Output of a DFT surrogate for possibly hypothetical materials (not simulated directly):

MgSiAs₂ in No. 122, Ga-on-Mg substitution (GaMg), under the most favorable growth conditions for the defect
functional: ML-r2SCAN with HSE06 band edges
remark: further charges may be stable
formation energy E_f of the defect with charge -1 for a Fermi level at the top of the valence band: 3.25 eV

Re(0001)/TaC(001) interface
functional: ML-r2SCAN+rVV10
remark: this method failed a lab check
W_adh (upper limit 2 × metal surface energy): 3.81 J m⁻²

Cr₁₁Si₂₄S in No. 22
functional: ML-r²SCAN
atomisation energy per atom including spin-orbit effects: 4.46 eV/atom

La2Ru3Zn in R-3m
functional: ML-r²SCAN
longitudinal sound velocity vL: 4.02 km/s

Sn₂(AsO₄)₃ in No. 148
functional: ML-r2SCAN+rVV10
vibrational free energy at 298 K: 44 meV atom⁻¹

Mg₂Fe₃Co in No. 166
functional: ML-r²SCAN
spin polarization ratio at the Fermi level: -44 %

Si5Zn3 in P4/mmm
functional: ML-r²SCAN
elastic constant C44: 43.5 GPa

NbB₁₂Ir₃Pt₄ in No. 12
functional: ML-r²SCAN
Pugh's ductility index (B/G): 2.67